Estimates, from a fitted model

compound | ML-estimated band gap E_g [eV]
Na0.99Fe0.25Ni0.75O2: 0.91
CsCl0.96I0.04: 7.79
Na4Fe2Si6Sn2O21: 3.08
BiBr0.2I0.8O (P4/nmm, #129): 1.73
KHo2Ag3Te5 (Cmcm): 1.27
Na4Ag9(SiS3)4: 2.73
Zn8Ag6Se9S2: 1.69
Cs3Pt2P5S18: 2.02
K0.9Rb0.1O2: 1.73
Ca2NiS2F2: 2.08
Sr2Zn2GeSb2As2: 0.48
Ga2Ag2Lu2S3Cl8: 3.45
Al0.43Ga0.57As: 1.97
CsBiP2S6: 2.31
Al1.03Sb0.97Se0.15: 1.56
Nb3Lu(PbO4)3: 3.42
Sr3AlP3: 1.58
RbTbSe4: 1.69
NaS0.04Cr0.96Ge2O6: 3.03
La3PS7: 2.89
Rb2.82Cs0.18B12H12F: 6.06
CsPd2Br5: 1.69
Ga0.71In0.29As0.9Sb0.1: 0.86
RbSrPS4: 3.89